ML-r²SCAN+rVV10 gives Ca1 Cl6 Ge1 Mn1 (#162) an electron effective mass in the ab plane of 1.75 m0. ML-r²SCAN+rVV10 and r²SCAN predicts that Br1 F3 O1 (#19) has a mean LO phonon frequency ωLO of 46.8 meV. ML-DFT-r2SCAN gives Ga5 Re3 Tb2 (#3) a bulk modulus of 143 GPa. ML-DFT-r2SCAN predicts that Au1 Co1 In2 (#123) has a V/N of 18.1 Å³ per atom.